- Al2Fe6Sb (Immm, #71): ML-DFT-r2SCAN reflectance (650 nm) 56 %
- WZrB4 (P6/mmm, #191): ML-DFT-r2SCAN reflectance (650 nm) 70 %
- Pt2Co6Zn33TiY (P31m, #157): ML-DFT-r2SCAN reflectance (650 nm) 61 %
- Sn3InPd2Ba2 (Cm, #8): ML-DFT-r2SCAN reflectance (650 nm) 46 %